Approximate values from a learned model (not first-principles results)

ML-r²SCAN+rVV10 run on C(100) (Fd-3m)/MgB7(011) (Imma) interface (remark: this method failed a lab check) finished: work of separation = 4.1 J m-2
ML-r²SCAN+rVV10 run on V2GaC(0001) (P6_3/mmc)/CuInSe2(101) (I-42d) interface (remark: this method failed a lab check) finished: work of separation = 2.9 J m-2
ML-r²SCAN+rVV10 run on SiTe2(0001) (P-3m1)/GaSb(110) (F-43m) interface (remark: this method failed a lab check) finished: work of separation = 0.3 J m-2
ML-r²SCAN+rVV10 run on Cu2CdSiTe4(001) (I-42m)/LaP(100) (Fm-3m) interface (remark: this method failed a lab check) finished: work of separation = 0.9 J m-2
ML-r²SCAN+rVV10 run on CuSbS2(100) (Pnma)/MgB2(10-11) (P6/mmm) interface (remark: this method failed a lab check) finished: work of separation = 1.5 J m-2
ML-r²SCAN+rVV10 run on Fm-3m Al(111) on R-3m RbLaSe2(0001) (remark: this method failed a lab check) finished: work of separation = 0.2 J m-2
ML-r²SCAN+rVV10 run on Fd-3m SrPd2(111) on F-43m GaAs(110) (remark: this method failed a lab check) finished: work of separation = 1.5 J m-2
ML-r²SCAN+rVV10 run on Cm AlGa3N4(010) [wurtzite (11-20)] on Pm-3m Ca3PN(110) (remark: this method failed a lab check) finished: work of separation = 1.3 J m-2
ML-r²SCAN+rVV10 run on PtSe2(0001) (P-3m1)/RuSi(100) (P2_13) interface (remark: this method failed a lab check) finished: work of separation = 1.3 J m-2
ML-r²SCAN+rVV10 run on TaGe2(10-10) (P6_222)/Ni(110) (Fm-3m) interface, lattice match 3 (remark: this method failed a lab check) finished: work of separation = 4.2 J m-2
ML-r²SCAN+rVV10 run on CaMg2Sb2(0001) (P-3m1)/Ar(100) (Fm-3m) interface (remark: this method failed a lab check) finished: work of separation = 0.1 J m-2
ML-r²SCAN+rVV10 run on Re(10-11) (P6_3/mmc)/Nb3Si2(100) (P4/mbm) interface, lattice match 2 (remark: this method failed a lab check) finished: work of separation = 5.0 J m-2
ML-r²SCAN+rVV10 run on TaC(100) (Fm-3m)/CuInTe2(001) (I-42d) interface (remark: this method failed a lab check) finished: work of separation = 0.9 J m-2
ML-r²SCAN+rVV10 run on Mg(0001) (P6_3/mmc)/Ho2O3(110) (Ia-3) interface (remark: this method failed a lab check) finished: work of separation = 0.9 J m-2
ML-r²SCAN+rVV10 run on MgI2(0001) (P-3m1)/TiGe2(001) (Fddd) interface (remark: this method failed a lab check) finished: work of separation = 0.3 J m-2
ML-r²SCAN+rVV10 run on CdSnAs2(110) (I-42d)/4H SiC(0001)B interface, lattice match 2 (remark: this method failed a lab check) finished: work of separation = 2.1 J m-2
ML-r²SCAN+rVV10 run on Pd(100) (Fm-3m)/AlInAs2(112) (P-4m2) [zincblende (110)] interface, lattice match 4 (remark: this method failed a lab check) finished: work of separation = 2.9 J m-2
ML-r²SCAN+rVV10 run on PdSi(111) (Pnma)/GaAs(100) (F-43m) interface (remark: this method failed a lab check) finished: work of separation = 1.8 J m-2
ML-r²SCAN+rVV10 run on Si(100) (Fd-3m)/TiSb2(110) (I4/mcm) interface (remark: this method failed a lab check) finished: work of separation = 2.0 J m-2
ML-r²SCAN+rVV10 run on P4/mmm CuAu(101) on P63/mmc Ti2GaC(0001) (remark: this method failed a lab check) finished: work of separation = 4.2 J m-2
ML-r²SCAN+rVV10 run on Na(100) (Im-3m)/Ru(0001) (P6_3/mmc) interface (remark: this method failed a lab check) finished: work of separation = 1.5 J m-2
ML-r²SCAN+rVV10 run on Fm-3m SrO(100) on P63/mmc Ru(0001) (remark: this method failed a lab check) finished: work of separation = 1.2 J m-2
ML-r²SCAN+rVV10 run on Ama2 Sr2GeSe4(010) on P42/mnm RuO2(100) (remark: this method failed a lab check) finished: work of separation = 0.8 J m-2
ML-r²SCAN+rVV10 run on RuSe2(100) (Pa-3)/ScVO4(101) (I4_1/amd) interface (remark: this method failed a lab check) finished: work of separation = 0.6 J m-2